A fitted model's guesses for real and hypothetical materials (not simulated directly).

We ran ML-r2SCAN on the (110) surface of MgNb2O6 (space group P42/mnm) (from the bulk band edges) and found that its E_vac − E_VBM is 7.60 eV. We ran ML-r2SCAN+rVV10 on a (110)-oriented Fr2Ba3ZrTe5S5 surface (space group C2/c, no. 15) (from the bulk band edges) and found that its E_vac − E_VBM is 4.35 eV. When a (21-1)-oriented Sr2BiSbO6 surface (space group P21/c, no. 14) (from the bulk band edges) is calculated with ML-HSE06, the E_vac − E_VBM is 5.76 eV. We ran ML-r2SCAN on the (010) face of magnesium gold titanium oxide Mg4AuTi5O16 (space group P1, no. 1) (from the bulk band edges) and found that its E_vac − E_VBM is 6.26 eV. We ran ML-r2SCAN on the (110) face of tantalum aluminum oxide TaAlO4 (space group I41/amd, no. 141) (from the bulk band edges) and found that its E_vac − E_VBM is 8.33 eV. We ran ML-r2SCAN+U on the (101) surface of MoSi2O7 (space group Ima2) (from the bulk band edges) and found that its E_vac − E_VBM is 8.83 eV. We ran ML-HSE06 on the (201) face of manganese chromium oxide Mn2CrO6 (space group P42/mnm, no. 136) (from the bulk band edges) and found that its E_vac − E_VBM is 7.71 eV. When the (111) face of potassium vanadium oxide K5VO5 (space group Pbcm, no. 57) (from the bulk band edges) is calculated with ML-r2SCAN, the E_vac − E_VBM is 2.65 eV. When a (10-17)-oriented CrTi3O3N3 surface (space group R3, no. 146) (from the bulk band edges) is calculated with ML-HSE06, the E_vac − E_VBM is 6.16 eV. We ran ML-r2SCAN+rVV10 on the (11-2) surface of Ba6SnGeI4 (space group Cm) (from the bulk band edges) and found that its E_vac − E_VBM is 2.85 eV. When the (001) surface of Yb2(C2O4)(HPO3)2·4H2O (space group P-1) (from the bulk band edges) is calculated with ML-HSE06, the E_vac − E_VBM is 8.56 eV. We ran ML-HSE06 on the (0001) face of yttrium mercury oxide Y2HgO4 (space group P-3m1, no. 164) (from the bulk band edges) and found that its E_vac − E_VBM is 6.94 eV. We ran ML-r2SCAN on the (101) surface of Sr2HfCd2N4 (space group C2) (from the bulk band edges) and found that its E_vac − E_VBM is 3.41 eV. When the (010) face of magnesium cadmium sulfide MgCdS2 (space group Ccce, no. 68) (from the bulk band edges) is calculated with ML-r2SCAN, the E_vac − E_VBM is 6.44 eV. When the (121) surface of Mg2SiTe4 (space group Pnma) (from the bulk band edges) is calculated with ML-r2SCAN, the E_vac − E_VBM is 5.62 eV. When the (001) surface of LiAsF6·H2O (space group Imma) (from the bulk band edges) is calculated with ML-HSE06, the E_vac − E_VBM is 10.35 eV. We ran ML-r2SCAN on the (100) face of strontium copper vanadium oxide SrCuV2O7 (space group Pnma, no. 62) (from the bulk band edges) and found that its E_vac − E_VBM is 6.78 eV. When a (10-10)-oriented KVTeO6 surface (space group P-31c, no. 163) (from the bulk band edges) is calculated with ML-HSE06, the E_vac − E_VBM is 7.75 eV. When the (100) face of lithium copper oxide LiCuO2 (space group P21/c, no. 14) (from the bulk band edges) is calculated with ML-HSE06, the E_vac − E_VBM is 7.11 eV. We ran ML-HSE06 on the (10-2) face of magnesium molybdenum oxide MgMoO4 (space group P21/c, no. 14) (from the bulk band edges) and found that its E_vac − E_VBM is 9.24 eV. When the (10-11) face of barium copper palladium sulfide BaCu2PdS4 (space group P3121, no. 152) (from the bulk band edges) is calculated with ML-r2SCAN, the E_vac − E_VBM is 4.57 eV. When the (001) face of iron vanadium selenide FeVSe4 (space group P1, no. 1) (from the bulk band edges) is calculated with ML-r2SCAN, the E_vac − E_VBM is 5.38 eV. When a (001)-oriented Zn2Si2AsP3 surface (space group C2, no. 5) (from the bulk band edges) is calculated with ML-HSE06, the E_vac − E_VBM is 5.23 eV. We ran ML-r2SCAN+rVV10 on the (001) surface of ZnSe2 (space group I4/mcm) (from the bulk band edges) and found that its E_vac − E_VBM is 5.17 eV. When a (110)-oriented Sb2P3Cl surface (space group C2/c, no. 15) (from the bulk band edges) is calculated with ML-r2SCAN, the E_vac − E_VBM is 5.50 eV. When the (010) surface of ZnMnZrO4 (space group Cmcm) (from the bulk band edges) is calculated with ML-r2SCAN+U, the E_vac − E_VBM is 6.24 eV. We ran ML-r2SCAN on a (121)-oriented K9Ti5ON9 surface (space group Ima2, no. 46) (from the bulk band edges) and found that its E_vac − E_VBM is 2.24 eV. We ran ML-r2SCAN on the (11-20) surface of Cd4ZnTe5 (space group R3m) (from the bulk band edges) and found that its E_vac − E_VBM is 5.45 eV. We ran ML-r2SCAN on a (110)-oriented K3GeBS5 surface (space group P-1, no. 2) (from the bulk band edges) and found that its E_vac − E_VBM is 4.65 eV. When a (132)-oriented LiSiBS4 surface (space group I-4, no. 82) (from the bulk band edges) is calculated with ML-r2SCAN, the E_vac − E_VBM is 6.93 eV. When the (100) face of sodium terbium chloride NaTbCl4 (space group P2/c, no. 13) (from the bulk band edges) is calculated with ML-HSE06 (remark: 4f levels left out), the E_vac − E_VBM is 8.30 eV. When a (0001)-oriented Sb2Se2S surface (space group R-3m, no. 166) (from the bulk band edges) is calculated with ML-r2SCAN+rVV10, the E_vac − E_VBM is 5.08 eV.